A machine-learned model estimated all of the following values to approximate the stated functional; they are not calculations or measurements. Some random noise has been added.

We report the estimated HSE06 neutral complex binding energy for a defect pair in SiGe with a single Li atom replacing Si next to Co substituting for Si as about 0.6 eV.
What does estimated HSE06 give for the pair binding energy (energy of the isolated neutral defects minus that of the neutral pair) of the Sc_i defect immediately neighbouring Re at a site normally held by Ge in SiGe (F-43m)? 2.0 eV.
The estimated HSE06 functional places the incremental interstitial binding energy for a single Au interstitial bound to a vacant site bordered by three Se in substitutional positions in silicon (remark: all defects neutral) at 3.12 eV.
Entry for a pair of adjacent defects in Si comprising substitutional Co and interstitial Ag: estimated HSE06 neutral-pair binding energy = 1.84 eV.
Evaluating the interstitial detachment energy (cost of moving the added interstitial far from the cluster, all species neutral) for Al at an interstitial site bound to a vacant site bordered by four B in substitutional positions in Ge (Fd-3m) with estimated HSE06 gives 5.56 eV.
With estimated HSE06, the binding energy of the added interstitial for one Sc atom in an interstitial position added to a complex of one vacancy and two S on adjoining lattice sites in Si (remark: all defects neutral) is about 2.85 eV.
The estimated HSE06 functional places the defect-defect binding energy for the 1NN complex of a single Te atom replacing Ge with a single Fe atom replacing Ge in germanium (remark: all defects neutral) at 1.7 eV.
In the case of one N atom in an interstitial position attached to a vacant site bordered by one Sn in substitutional positions in Si (Fd-3m), the interstitial binding energy (relative to the existing neutral cluster and a distant neutral interstitial, positive if bound) from estimated HSE06 is 3.3 eV.
Evaluating the defect-pair binding energy (all species neutral, positive for attraction) for one S atom in place of a host Si atom adjacent to the W-on-Si substitution in SiGe, ordered as zinc blende (the real alloy is random) with estimated HSE06 gives 1.7 eV.
The estimated HSE06 value of the neutral complex binding energy for SiGe, ordered as zinc blende (the real alloy is random) with Bi on the Si sublattice sitting right next to the Sc_Si substitutional defect is 1.2 eV.
Property: incremental interstitial binding energy; system: a vacancy whose nearest neighbours include four B in silicon with an extra vanadium atom between lattice sites attached (remark: all defects neutral); estimated HSE06 value: 3.26 eV.
Entry for a vacant lattice site adjacent to a single Ag atom replacing Ge in germanium: estimated HSE06 neutral-pair binding energy (positive when the pair is more stable than its separate neutral parts) = about 1.41 eV.
For a system consisting of the nearest-neighbour configuration of vanadium substituting for Si and one Fe atom in place of a host Si atom in Si (Fd-3m), the estimated HSE06 neutral-pair binding energy is 2.66 eV.
For the stepwise interstitial binding energy for a vacancy with three S on neighbouring lattice sites in germanium after capturing interstitial Ag (remark: all defects neutral), the estimated HSE06 value is about 2.45 eV.
For the neutral-pair binding energy of the O interstitial adjacent to a single Pt atom replacing Si in silicon, estimated HSE06 yields 0.6 eV.
Within estimated HSE06, the pair binding energy (energy of the isolated neutral defects minus that of the neutral pair) for Sc substituting for Ge as a nearest neighbour of Nb substituting for Ge in SiGe comes to 1.3 eV.
